Estimated by a model fitted to DFT

According to estimated r2SCAN+rVV10, I-42d MgGeAs2(100) on I4mm Pb2ZrTiO6(110) [perovskite (100)] has an ideal work of separation of 1.49 J m-2.
According to estimated r2SCAN+rVV10, cubic TaN (100) on an orthorhombic CaSnO3 (001) substrate (remark: this method failed a lab check: work of separation) has an ideal work of separation of 3.07 J m-2.
At the estimated r2SCAN+rVV10 level, cubic YPt3 (111) on a cubic SrMg (100) substrate shows an ideal work of separation of 2.75 J m-2.
At the estimated r2SCAN+rVV10 level, C49 HfGe2 (010) on a hexagonal LiPd (10-10) substrate shows an ideal work of separation of 2.91 J m-2.
According to estimated r2SCAN+rVV10, P63/mmc Ru(10-11) on Pbam Ru5Si3(010) has an ideal work of separation of 4.87 J m-2.
At the estimated r2SCAN+rVV10 level, CsCl-type TbMg (100) on a hexagonal Ti (10-11) substrate shows an ideal work of separation of 2.85 J m-2.
At the estimated r2SCAN+rVV10 level, Pnma IrGe(001) on P21/c Pd7Se2(10-1) shows an ideal work of separation of 3.01 J m-2.
At the estimated r2SCAN+rVV10 level, cubic ScPd3 (111) on a hexagonal MnAs (10-10) substrate shows an ideal work of separation of 2.23 J m-2.
At the estimated r2SCAN+rVV10 level, tetragonal CoPt (101) on a trigonal SrMg2Sb2 (10-11) substrate (remark: this method failed a lab check: work of separation) shows an ideal work of separation of 1.62 J m-2.
At the estimated r2SCAN+rVV10 level, orthorhombic ZrPtGe (001) on a rhombohedral RbErS2 (0001) substrate (remark: this method failed a lab check: work of separation) shows an ideal work of separation of 0.55 J m-2.
At the estimated r2SCAN+rVV10 level, P63/mmc NiSb(10-10) on P6/mmm TiB2(0001) shows an ideal work of separation of 3.27 J m-2.
According to estimated r2SCAN+rVV10, face-centered cubic Rh (100) on a hexagonal SrCuAs (0001) substrate (remark: this method failed a lab check: work of separation) has an ideal work of separation of 1.49 J m-2.